Approximate values from a learned model for known or invented materials.

We ran ML-r2SCAN on rhombohedral Sc2Ga16Sn in R3m and found that its plasma frequency is 4.97 eV.